Estimates, from a fitted model

Each compound, then its ML-estimated energy of formation [eV atom⁻¹]
Fe4Pd -0.02
ClLa3 -1.0
SmS0.2Rh1.8 -0.8
Ho3BiSeI10 -1.2
CaO13Te6 -1.4
cubic FeRb (Pm-3m) 0.33
CoO2Rb2 -1.4
CoHf3Nd4O13 -3.5
rhombohedral Ag9RbTe5 (R-3c) -0.24
SrAs2O6 -2.1
OSr3Te2 -2.3
CoW6 0.06
NdO3Y -3.8
AlCd3 0.02
Br3Eu -2.0
EuRh3 -0.38
Br11Cu3PdTl3 -0.65
O2Pd3 -0.45
Ga11Sm3 -0.52
Rb2LiCeCl6 (Fm-3m) -2.5
Tm2Zr5 -0.06
Ho2Pt -1.0
Al4GeO8 -3.1
Ho8Mo -0.06
Ce0.96Lu0.04SrO2.975 -3.5
Al5NdCo -0.47
Cs2FeI4Cl2 -1.2
orthorhombic CuO3Pr (Pnma) -2.3
cubic CuIn (Pm-3m) -0.04
K2Te7Ti3 -0.9
GdTi -0.05
Fe5La3O12 -2.6